compound; symmetry; system; theory; remark; result
amorphous Ge₁₄As₂₀Se₆₆; -; -; an ML model of a learned potential; -; mass density ρ_m 4.06 g/cm^3
amorphous As₁₇Sb₅Te₆₂Se₁₆; -; -; an ML model of a learned potential; -; mass density ρ_m 5.46 g/cm^3
Ta₆NbAl₈Pt₇; P2; -; ML-r²SCAN; -; predicted VBM–CBM gap 0.00 eV
Ca₃Cd₆Te₇Se₂; Imm2; -; ML-G0W0 with spin-orbit coupling; -; predicted VBM–CBM gap 2.32 eV
a-HfSiO₄–crystalline Ti₃TaN₄ interface, interfacial oxygen 7 nm⁻²; -; -; ML-r²SCAN; "a learned potential made the glass; this method failed a lab check"; effective workfunction Φ_eff 5.79 eV
orthorhombic ScGe₂ (010) on top of wurtz-stannite AgCd₂GaS₄ (100); -; -; ML-r2SCAN+rVV10 with HSE06 band edges; this method failed a lab check; Φ_Bn 0.29 eV
ML ZrNCl in contact with TaC (100); -; -; ML-r2SCAN+rVV10; -; work of adhesion W_adh for rigid separation 0.70 J/m^2
Ga₁₂Al₃BP₁₆; I4̄3m; -; ML-r²SCAN; -; bulk modulus K 91 GPa
amorphous As48Si23Se29; -; -; ML-r2SCAN+rVV10; a learned potential made the glass; Young's modulus (Y) 23.1 GPa
Ir2Pd; Pnma; (001) surface; ML-r²SCAN; -; specific surface energy 2.15 J/m^2
Cs₂AgP₂; Cmcm; -; ML-HSE; -; electronic dielectric constant 5.66
a-HfO₂–Ni₃Mn interface; -; -; ML-r²SCAN; "a learned potential made the glass; this method failed a lab check"; effective workfunction Φ_eff 4.27 eV
Pb (111)–BaF₂ (111) interface; -; -; ML-r2SCAN+rVV10 with HSE06 band edges; -; Φ_Bn 3.37 eV
bilayer Al2Te3; -; -; ML-r2SCAN+rVV10; this method failed a lab check; separation energy per unit area 0.221 J/m^2
PdCu3 on In2AsP(001); -; -; ML-r²SCAN; -; specific interface energy γ_i 0.58 J/m^2
yttrium oxysulfide; P3̄m1; Mg_Y defect; ML-r2SCAN with HSE06 band edges; further charges may be stable; (+/0) charge transition level above the VBM 0.38 eV
amorphous Ga₁₂Ge₂₈As₃₃S₂₇; -; -; ML-r2SCAN+D3; a learned potential made the glass; formation energy per atom (ΔE_f) -0.16 eV per atom
amorphous Hf63Y37 oxynitride with 50% N; -; -; ML-r²SCAN; a learned potential made the glass; static relative permittivity 22.9
sodium silicide; Cmcm; -; ML-r²SCAN; -; predicted VBM–CBM gap 0.77 eV
Sr₂GaPN₄; Pc; -; ML-r²SCAN; -; bulk modulus K 120 GPa
ML α-In₂Se₃ (tetrahedral In down) in contact with NiSi₂ (110); -; -; ML-r2SCAN+rVV10; -; work of adhesion W_adh for rigid separation 0.33 J/m^2
SiGe (100)–LaCu₂ interface; -; -; ML-r²SCAN; -; specific interface energy γ_i -0.85 J/m^2
CsGdBeS₃; Cmcm; -; ML-DD-RSH-CAM with spin-orbit coupling; -; predicted VBM–CBM gap 4.45 eV
manganese disulfide; Pa3̄; (100)-oriented surface; ML-r²SCAN; -; IP 5.15 eV